Surrogate-model predictions for materials that may not exist (not simulated directly):

We ran ML-r²SCAN on a-SiTiOx (Si:Ti = 61:39) (remark: a learned potential made the glass) and found that its formation energy is -2.95 eV/atom.
We ran ML-HSE06 + SOC on In0.125Al0.875As/Hg0.4375Zn0.5Mg0.0625S0.875Te0.125 on InP(001) (remark: this method failed a lab check) and found that its electron barrier from the first layer into the second is -0.87 eV.